These calculated values have been blurred a little, so none is exact

monoclinic HfO2, complex of one S atom in place of a host O atom and one O atom in an interstitial position at nearest-neighbour separation | approximate HSE06 (remark: S_O–O_i(+6) has rearranged away from the named sites; S_O–O_i(+6) may not be converged; S_O(+8) may not be converged) | binding energy (positive if they attract) (Fermi level at the host's own trapped hole's level) 1.44 eV
Hf0.5Zr0.5O2 in hafnia's polar orthorhombic form, with Hf and Zr in alternate (001) planes, one Sr atom in place of a host Hf atom immediately neighbouring substitutional Sc on the Hf site | approximate HSE06 | reaction energy gain for Sc_Hf(0) + Sr_Hf(0) → Sc_Hf–Sr_Hf(0) 0.85 eV
diamond cubic Si in Fd-3m, substitutional Al on the Si site in the first coordination shell of interstitial Ni | approximate HSE06 | binding energy (positive if they attract) (between neutral defects) 0.7 eV